{"compound": "amorphous Si0.37Sc0.37Y0.26O1.685", "method": "ML-r²SCAN", "remark": "a learned potential made the glass", "formation energy per atom (ΔE_f) [eV per atom]": -3.43}
{"compound": "amorphous As0.22Te0.09Se0.69", "method": "ML-r²SCAN+D3", "remark": "a learned potential made the glass", "formation energy per atom (ΔE_f) [eV per atom]": 0.03}
{"compound": "amorphous Ge0.17Sb0.5Te0.33", "method": "ML-r²SCAN+D3", "remark": "a learned potential made the glass", "formation energy per atom (ΔE_f) [eV per atom]": 0.04}
{"compound": "amorphous Sb54Y37Al9 oxide", "method": "ML-r²SCAN", "remark": "a learned potential made the glass", "formation energy per atom (ΔE_f) [eV per atom]": -2.56}
{"compound": "amorphous Ga0.05Ge0.6S0.35", "method": "ML-r²SCAN+D3", "remark": "a learned potential made the glass", "formation energy per atom (ΔE_f) [eV per atom]": -0.13}
{"compound": "amorphous As69Sc23Y8 oxynitride with 6% N", "method": "ML-r²SCAN", "remark": "a learned potential made the glass", "formation energy per atom (ΔE_f) [eV per atom]": -2.31}
{"compound": "amorphous AlSiOxNy (Al:Si = 61:39, O:N = 80:20)", "method": "ML-r²SCAN", "remark": "a learned potential made the glass", "formation energy per atom (ΔE_f) [eV per atom]": -2.61}
{"compound": "amorphous SiScYOxNy (Si:Sc:Y = 66:27:7, O:N = 94:6)", "method": "ML-r²SCAN", "remark": "a learned potential made the glass", "formation energy per atom (ΔE_f) [eV per atom]": -3.03}
{"compound": "amorphous Si0.43Sc0.29Sr0.28O1.575", "method": "ML-r²SCAN", "remark": "a learned potential made the glass", "formation energy per atom (ΔE_f) [eV per atom]": -3.30}
{"compound": "amorphous Ge21Sb15Si10Se43Te11", "method": "ML-r²SCAN+D3", "remark": "a learned potential made the glass", "formation energy per atom (ΔE_f) [eV per atom]": -0.15}
{"compound": "amorphous Ga0.24Si0.22Sb0.2Se0.34", "method": "ML-r²SCAN+D3", "remark": "a learned potential made the glass", "formation energy per atom (ΔE_f) [eV per atom]": -0.23}
{"compound": "amorphous As92Ti8 oxynitride with 12% N", "method": "ML-r²SCAN", "remark": "a learned potential made the glass", "formation energy per atom (ΔE_f) [eV per atom]": -1.72}